Surrogate-model predictions

| Compound | Symmetry | System | Method | Result |
|---|---|---|---|---|
| HfZrO4 | Pc | complex of S replacing an O atom and Zn in place of one Hf atom, an ordered alloy | ML-HSE06 | charge-conserving binding energy for S_O(0) + Zn_Hf(-2) → S_O–Zn_Hf(-2) 1.12 eV |
| alpha-Ge | - | Bi_Ge-Cu_Ge complex | ML-estimated HSE06 | binding energy in the neutral charge state 1.39 eV |
| α-quartz SiO2 | - | extra Li atom between lattice sites directly beside a single Cd atom replacing Si | ML-estimated HSE06 | binding energy (positive if they attract) (Cd_Si(-1) + Li_i(+1) → Cd_Si–Li_i(0)) 1.69 eV |
| bixbyite Sc2O3 | - | complex of copper on the scandium site and a nickel interstitial | ML-estimated HSE06 | pair binding energy (Cu_Sc(0) + Ni_i(+3) → Cu_Sc–Ni_i(+3)) 1.06 eV |
| 3C-SiC | F-43m | nearest-neighbour pair of one Pt atom in place of a host C atom and N occupying one Si site | ML-HSE06 | defect-pair binding energy for N_Si(+1) + Pt_C(-1) → N_Si–Pt_C(0) 2.79 eV |
| cubic In2O3 | - | interstitial Ni atom as a nearest neighbour of the Ni_i defect | ML-estimated HSE06 | charge-conserving binding energy for Ni_i(+1) + Ni_i(+2) → Ni_i–Ni_i(+3) -0.79 eV |
| theta-Al2O3 | - | Hf-on-Al substitution with an interstitial Cr atom as its nearest neighbour | ML-estimated HSE06 | binding energy (attraction positive) for Hf_Al(+1) + Cr_i(+1) → Hf_Al–Cr_i(+2) -0.37 eV |
| zinc-blende ZnTe | - | P_Te-Fe_i pair | ML-predicted HSE06 | complex binding energy for total charge +1 1.05 eV |
| diamond cubic Si | Fd-3m | Cl_i-Na_i complex | ML-predicted HSE06 | equilibrium binding energy at the conduction band's bottom 0.6 eV |
| tetragonal SrTiO3 | - | Mg_Ti-Zn_Ti complex | ML-HSE06 | equilibrium binding energy at the conduction band's bottom -0.28 eV |
| sphalerite (ZnS) | - | one Lu atom in place of a host Zn atom and substitutional Na on the Zn site on neighbouring sites | ML-predicted HSE06 | fixed-charge binding energy for Lu_Zn(+1) + Na_Zn(-1) → Lu_Zn–Na_Zn(0) 0.46 eV |
| wurtzite GaN | - | Li in place of one Ga atom beside a K_Ga substitution | ML-estimated HSE06 | binding energy (positive if they attract) (between neutral defects) 2.37 eV |